These calculated values have been blurred a little, so none is exact.

If you need the VBM of Ge relative to Si₀.₉₆₈₇₅Ge₀.₀₃₁₂₅ for the junction between Ge and Si₀.₉₆₈₇₅Ge₀.₀₃₁₂₅, strained to Si (001), approximate HSE06 with spin–orbit coupling gives 1.0 eV.
For a system consisting of the junction between In₀.₀₆₂₅Ga₀.₉₃₇₅As₀.₁₈₇₅P₀.₈₁₂₅ and GaP, strained to GaP (001), the approximate HSE06 with spin–orbit coupling VBM of In₀.₀₆₂₅Ga₀.₉₃₇₅As₀.₁₈₇₅P₀.₈₁₂₅ relative to GaP is 0.31 eV.
Within approximate HSE06 with spin–orbit coupling, the VBM of Al₀.₈₇₅Ga₀.₁₂₅As₀.₄₃₇₅P₀.₅₆₂₅ relative to GaAs for the junction between Al₀.₈₇₅Ga₀.₁₂₅As₀.₄₃₇₅P₀.₅₆₂₅ and GaAs, strained to GaAs (001) comes to -0.7 eV.
In the approximate HSE06 with spin–orbit coupling description of In0.625Ga0.375As0.6875Sb0.3125/Al0.9375Ga0.0625Sb on InAs(001), the VBM of In₀.₆₂₅Ga₀.₃₇₅As₀.₆₈₇₅Sb₀.₃₁₂₅ relative to Al₀.₉₃₇₅Ga₀.₀₆₂₅Sb is 0.17 eV.
The value we adopt for the approximate HSE06 with spin–orbit coupling VBM of Hg₀.₅Zn₀.₅S₀.₁₂₅Se₀.₈₇₅ relative to Hg₀.₁₂₅Zn₀.₈₁₂₅Cd₀.₀₆₂₅S of the junction between Hg₀.₅Zn₀.₅S₀.₁₂₅Se₀.₈₇₅ and Hg₀.₁₂₅Zn₀.₈₁₂₅Cd₀.₀₆₂₅S, strained to MgS (110) is 0.80 eV.
What does approximate HSE06 with spin–orbit coupling give for the VBM of GaAs₀.₇₅P₀.₂₅ relative to Si₀.₁₂₅Ge₀.₈₇₅ of the junction between GaAs₀.₇₅P₀.₂₅ and Si₀.₁₂₅Ge₀.₈₇₅, strained to Ge (110)? about -0.39 eV.
Evaluating the VBM of Zn₀.₆₈₇₅Cd₀.₃₁₂₅S₀.₈₁₂₅Se₀.₁₈₇₅ relative to Hg₀.₃₁₂₅Mg₀.₆₈₇₅S for Zn0.6875Cd0.3125S0.8125Se0.1875/Hg0.3125Mg0.6875S on ZnSe(110) with approximate HSE06 with spin–orbit coupling gives 0.1 eV.
If approximate dielectric-dependent hybrid with spin–orbit coupling is used for the junction between LaInO₃ and SrZrO₃, strained to PrScO₃ (001), the resulting VBM of LaInO₃ relative to SrZrO₃ is about 0.86 eV.
The entry for the junction between Zn₀.₄₃₇₅Mg₀.₅₆₂₅Se and CdS, strained to InP (001) records the approximate HSE06 with spin–orbit coupling VBM of Zn₀.₄₃₇₅Mg₀.₅₆₂₅Se relative to CdS as 0.17 eV.
